formula  theory  remark  result
SrO gate dielectric on 1L WS2  ML-r²SCAN with hybrid band edges  a learned potential made the glass; this method failed a lab check  ΔE_c (SrO relative to WS2) 2.51 eV
amorphous B0.7Eu0.3O1.5 on Si  ML-r²SCAN with hybrid band edges  a learned potential made the glass; this method failed a lab check  ΔE_c (B0.7Eu0.3O1.5 relative to Si) 1.98 eV
Al0.9Tm0.1O1.5 gate dielectric on GaN  ML-r²SCAN with hybrid band edges  a learned potential made the glass; this method failed a lab check; 4f levels left out  ΔE_c (Al0.9Tm0.1O1.5 relative to GaN) 2.46 eV
Pr0.8Zr0.2O1.6 gate dielectric on GaN  ML-r²SCAN with hybrid band edges  a learned potential made the glass; this method failed a lab check; 4f levels left out  ΔE_c (Pr0.8Zr0.2O1.6 relative to GaN) 1.56 eV
amorphous Si0.6Ca0.4O1.6 on AlGaAs2  ML-r²SCAN with hybrid band edges  a learned potential made the glass; this method failed a lab check  ΔE_c (Si0.6Ca0.4O1.6 relative to AlGaAs2) 2.07 eV
N0.7Si0.3O2.35 gate dielectric on 4H-SiC  ML-r²SCAN with hybrid band edges  a learned potential made the glass; this method failed a lab check  ΔE_c (N0.7Si0.3O2.35 relative to 4H-SiC) 2.31 eV
amorphous Tb0.8B0.2O1.5 on GaN  ML-r²SCAN with hybrid band edges  a learned potential made the glass; this method failed a lab check; 4f levels left out  ΔE_c (Tb0.8B0.2O1.5 relative to GaN) 1.80 eV
Zr0.8Si0.2O1.71N0.19 gate dielectric on 4H-SiC  ML-r²SCAN with hybrid band edges  a learned potential made the glass; this method failed a lab check  ΔE_c (Zr0.8Si0.2O1.71N0.19 relative to 4H-SiC) 0.47 eV
Ge0.6Mg0.4O1.6 gate dielectric on Si  ML-r²SCAN with hybrid band edges  a learned potential made the glass; this method failed a lab check  ΔE_c (Ge0.6Mg0.4O1.6 relative to Si) 0.63 eV
Ga2Zr2O7 gate dielectric on SiGe  ML-r²SCAN with hybrid band edges  a learned potential made the glass; this method failed a lab check  ΔE_c (Ga2Zr2O7 relative to SiGe) 1.16 eV
Nb2O5 gate dielectric on 1L WS2  ML-r²SCAN with hybrid band edges  a learned potential made the glass; this method failed a lab check  ΔE_c (Nb2O5 relative to WS2) -0.10 eV
Ta0.7Ti0.3O2.35 gate dielectric on Ge  ML-r²SCAN with hybrid band edges  a learned potential made the glass; this method failed a lab check  ΔE_c (Ta0.7Ti0.3O2.35 relative to Ge) 1.43 eV
TbO0.91N0.39 gate dielectric on 4H-SiC  ML-r²SCAN with hybrid band edges  a learned potential made the glass; this method failed a lab check; 4f levels left out  ΔE_c (Tb1O0.91N0.39 relative to 4H-SiC) -0.46 eV
Zr2Ti2O9 gate dielectric on 1L MoTe2  ML-r²SCAN with hybrid band edges  a learned potential made the glass; this method failed a lab check  ΔE_c (Zr2Ti2O9 relative to MoTe2) 0.35 eV
P0.6Ca0.4Se1.9 gate dielectric on 4H-SiC  ML-r²SCAN with hybrid band edges  a learned potential made the glass; this method failed a lab check  ΔE_c (P0.6Ca0.4Se1.9 relative to 4H-SiC) 1.00 eV
Ho2Si2O7 gate dielectric on 4H-SiC  ML-r²SCAN with hybrid band edges  a learned potential made the glass; this method failed a lab check; 4f levels left out  ΔE_c (Ho2Si2O7 relative to 4H-SiC) 1.57 eV